Estimated by a model fitted to DFT

{"compound": "Fm-3m Ni(111) on P63/mmc CuS(0001)", "method": "ML-predicted r2SCAN+rVV10", "work of interfacial separation [J/m²]": 2.44}
{"compound": "hexagonal Zr(10-10)/hexagonal Ti(0001)", "method": "ML-predicted r2SCAN+rVV10", "work of interfacial separation [J/m²]": 3.85}
{"compound": "monoclinic CuAl(10-1)/tetragonal Cu2ZnGeS4(110)", "method": "ML-predicted r2SCAN+rVV10", "remark": "this method failed a lab check: work of separation", "work of interfacial separation [J/m²]": 1.21}
{"compound": "monoclinic Pd5B2(100)/orthorhombic WP2(010)", "method": "ML-predicted r2SCAN+rVV10", "work of interfacial separation [J/m²]": 2.64}
{"compound": "Fm-3m TaN(100) on P4/mmm CoPt(101)", "method": "ML-predicted r2SCAN+rVV10", "work of interfacial separation [J/m²]": 3.28}
{"compound": "cubic LaS(100)/TiO2(100) [P4_2/mnm]", "method": "ML-predicted r2SCAN+rVV10", "remark": "this method failed a lab check: work of separation", "work of interfacial separation [J/m²]": 1.55}
{"compound": "P-62m Pd2Si(0001) on Fm-3m PtIn2(110)", "method": "ML-predicted r2SCAN+rVV10", "work of interfacial separation [J/m²]": 2.39}
{"compound": "cubic YSb(100)/B2 HoHg(110)", "method": "ML-predicted r2SCAN+rVV10", "work of interfacial separation [J/m²]": 1.43}
{"compound": "Fm-3m Rh(111) on I41/amd TiO2(112)", "method": "ML-predicted r2SCAN+rVV10", "remark": "this method failed a lab check: work of separation", "work of interfacial separation [J/m²]": 1.05}
{"compound": "hexagonal MoP(10-10)/tetragonal Mn2Au(110)", "method": "ML-predicted r2SCAN+rVV10", "work of interfacial separation [J/m²]": 2.79}
{"compound": "Hf(0001) deposited on In2O3(11−20) (corundum type)", "method": "ML-predicted r2SCAN+rVV10", "remark": "this method failed a lab check: a work of adhesion's change between two substrates", "work of separation (WoS) [J/m²]": 4.79}
{"compound": "orthorhombic Zr2Se(100)/cubic ZrO2(110)", "method": "ML-predicted r2SCAN+rVV10", "remark": "this method failed a lab check: work of separation", "work of interfacial separation [J/m²]": 1.49}